Predictions of a model fitted to DFT for possibly hypothetical materials (not calculations):

Q: What does ML-r²SCAN give for the amorphous SiO₂/HfO₂ interface with 3.6×10¹⁴ cations per cm² (50% Be, 50% La) added as an oxide layer (remark: a learned potential made the glass; this method failed a lab check; the HfO2 is largely crystalline)?
A: The threshold voltage shift ΔVth is -0.35 V.